A fitted model's guesses for real and hypothetical materials (not calculations)

According to ML-r2SCAN, silicon(110) contacted by dinickel boride has an interface energy of 0.3 J/m². According to ML-r2SCAN, zinc sulfide (110) contacted by platinum monobismuthide has an interface energy of 0.8 J/m². At the ML-r2SCAN level, CdZnTe₂(001) contacted by tungsten diphosphide shows an interface energy of 1.5 J/m². According to ML-r2SCAN, silicon(111) contacted by tantalum diboride, with W segregated at the interface has an interface energy of 1.2 J/m². According to ML-r2SCAN, silicon(001) contacted by cobalt distannide, with Al segregated at the interface has an interface energy of 0.6 J/m². According to ML-r2SCAN, β-Ga₂O₃(2̄01) contacted by LaPd₅ has an interface energy of -0.1 J/m². At the ML-r2SCAN level, In₂AsP(001) contacted by lanthanum monosilicide shows an interface energy of -0.9 J/m². At the ML-r2SCAN level, SiGe(110) contacted by YAu shows an interface energy of 0.1 J/m². At the ML-r2SCAN level, CoGa3 on β-Ga2O3(-201) shows an interface energy of 1.0 J/m². According to ML-r2SCAN, gallium phosphide (001) contacted by dimolybdenum carbide has an interface energy of 1.4 J/m². According to ML-r2SCAN, indium phosphide (110) contacted by Sc₂Pt has an interface energy of -0.8 J/m². According to ML-r2SCAN, 4H-SiC(0001) contacted by LaCu₂ has an interface energy of 1.3 J/m². According to ML-r2SCAN, boron arsenide (110) contacted by MgEr has an interface energy of -1.4 J/m². According to ML-r2SCAN, indium phosphide (110) contacted by VZn₃ has an interface energy of 0.8 J/m². At the ML-r2SCAN level, PtGe on diamond(001) shows an interface energy of 4.2 J/m². According to ML-r2SCAN, Er on BAs(110) has an interface energy of -2.6 J/m². According to ML-r2SCAN, ZrAg on AlAs(110) has an interface energy of 0.1 J/m². At the ML-r2SCAN level, silicon(110) contacted by rhodium germanide, with Al segregated at the interface shows an interface energy of 0.2 J/m². At the ML-r2SCAN level, aluminum antimonide (001) contacted by samarium shows an interface energy of -2.1 J/m². According to ML-r2SCAN, SiGe(110) contacted by palladium ditelluride has an interface energy of 0.5 J/m². According to ML-r2SCAN, cadmium telluride (001) contacted by NbRh has an interface energy of 0.8 J/m². At the ML-r2SCAN level, YIr on CdTe(110) shows an interface energy of -0.3 J/m². According to ML-r2SCAN, InAlP₂(001) contacted by tantalum trialuminide has an interface energy of 1.0 J/m². According to ML-r2SCAN, AlGaN₂(0001) contacted by CuAl has an interface energy of 0.8 J/m².